Estimated by a model fitted to DFT

## Pm-3m FeCo(110) on I41/amd Sn(100)
estimated r2SCAN+rVV10 results
work of separation: 2.79 J/m²

## hexagonal perovskite Ba$_5$Ta$_4$O$_{15}$(0001) covered by cubic VH$_2$(111)
estimated r2SCAN+rVV10 results
remark: this method failed a lab check: work of separation
work of separation: 0.4 J/m²

## AgMg(110)/N-terminated tungsten carbide-structured TaN(0001)
estimated r2SCAN+rVV10 results
remark: this method has passed no lab check, and failed one on pairs that react
work of separation: 3.34 J/m²

## cubic HfRu(100) covered by orthorhombic Ti$_3$B$_4$(001)
estimated r2SCAN+rVV10 results
work of separation: 4.25 J/m²

## rhombohedral Ti$_5$Al$_2$C$_3$(0001) covered by hexagonal NdGa$_2$(10-11)
estimated r2SCAN+rVV10 results
work of separation: 3.11 J/m²

## tetragonal MoSi$_2$(001) covered by monoclinic TaSb$_2$(001)
estimated r2SCAN+rVV10 results
work of separation: 3 J/m²

## Fd-3m LaRh2(111) on Fm-3m Pt(111)
estimated r2SCAN+rVV10 results
work of separation: 3.77 J/m²

## orthorhombic ZrGeTe$_4$(010) covered by rhombohedral perovskite LaCuO$_3$(01-12)
estimated r2SCAN+rVV10 results
remark: this method failed a lab check: work of separation
work of separation: 0.95 J/m²

## hexagonal MoP(10-10) covered by tetragonal CoSn$_2$(100)
estimated r2SCAN+rVV10 results
work of separation: 1.49 J/m²

## stannite-type Cu$_2$CdGeTe$_4$(103) covered by rutile-type RuO$_2$(100)
estimated r2SCAN+rVV10 results
remark: this method failed a lab check: work of separation
work of separation: 0.79 J/m²

## hexagonal CdS(0001)A covered by hexagonal WB$_2$(0001)
estimated r2SCAN+rVV10 results
remark: this method failed a lab check: work of separation
work of separation: 3.37 J/m²

## NaCl-type TbN(100) covered by hexagonal MoN(10-10)
estimated r2SCAN+rVV10 results
remark: this method failed a lab check: work of separation
work of separation: 2.31 J/m²